Estimates, from a fitted model

For each compound: ML-estimated energy gap [eV]; ML-estimated heat conductivity [W/(m K)]
H0.16Li1.84MgSiO4: 7.31 4.59
orthorhombic Ga<sub>2</sub>Cs<sub>2</sub>P<sub>2</sub>S<sub>9</sub> (No. 31): 3.42 1.10
Ge<sub>0.06</sub>Si<sub>0.94</sub>O<sub>2</sub>: 8.08 4.57
CsTi<sub>0.7</sub>W<sub>1.3</sub>O<sub>6</sub>: 3.28 1.34
Al<sub>1.2</sub>Fe<sub>0.8</sub>O<sub>3</sub>: 2.49 9.4
monoclinic PdSiSe<sub>3</sub> (No. 12): 1.58 4.89
Li<sub>0.3</sub>Ag<sub>0.7</sub>GaSe<sub>2</sub>: 2.02 0.76
Mn<sub>6</sub>S<sub>5</sub>Cl<sub>2</sub>: 2.88 2.38